1. β-Ga2O3 (001) contacted by C49-TiSi2: ML-r2SCAN with HSE06 band edges (remark: this method failed a lab check) electron injection barrier 0.0 eV